formula; theory; remark; valence-band edge of In0.25Al0.5625Ga0.1875As above that of Hg0.1875Zn0.125Cd0.25Mg0.4375S0.75Se0.25 [eV]
In0.25Al0.5625Ga0.1875As/Hg0.1875Zn0.125Cd0.25Mg0.4375S0.75Se0.25 heterojunction, pseudomorphic on GaAs(001); ML-HSE06+SOC; this method failed a lab check; 1.24